# A fitted model's guesses

With ML-r²SCAN, we obtain for the Pt3Mo–a-Al2O3 interface, with 7 interfacial O atoms per nm² (remark: a learned potential made the glass; this method failed a lab check) a Φm,eff of 6.29 eV.